Estimates for ideal, clean interfaces

Formula & Method & Remark & Work of separation [J/m²] \\
\hline
Im-3m Nb(100) grown on P2_13 FeSi(100) & ML-predicted r²SCAN+rVV10 & this method failed a lab check: work of separation & 4.41 \\
Pm-3m YMg(110) grown on P2_1/m Ir4Si5(001) & ML-predicted r²SCAN+rVV10 & - & 3.16 \\
Fm-3m TiN(100) grown on P6_3/mmc MgMoN2(10-12) & ML-predicted r²SCAN+rVV10 & this method failed a lab check: work of separation & 2.31 \\
P4/mmm MnPt(110) on Fm-3m HoS(100) & ML-predicted r²SCAN+rVV10 & - & 1.99 \\
Pnma NiSi(001) grown on R-3m PtCoO2(11-20) & ML-predicted r²SCAN+rVV10 & - & 3.06 \\
Cmcm NiB(111) grown on P4/nmm BiOCl(001) & ML-predicted r²SCAN+rVV10 & this method failed a lab check: work of separation & 0.32 \\
Pnma PdGe(101) grown on Im-3m W(110) & ML-predicted r²SCAN+rVV10 & - & 3.82 \\
Fm-3m LaP(100) on I4/mcm RbN3(001) & ML-predicted r²SCAN+rVV10 & - & 0.65 \\